Estimates for ideal, clean interfaces

ML-predicted r2SCAN+rVV10 predicts that a film of face-centered cubic Al(110) on rhombohedral KPrO₂(0001) (remark: this method failed a lab check: work of separation) has a work of separation per unit area of 0.38 J/m².